A fitted model's guesses for possibly hypothetical materials (not first-principles results).

[ML-HSE06 hybrid DFT] (130) HgZn₂Te₂S surface in Cmc2₁, from the bulk band edges: ionisation energy = 5.7 eV
[ML-HSE06 hybrid DFT] (010) beta-Gd₂B₄O₉ surface, from the bulk band edges: ionisation energy = 7.7 eV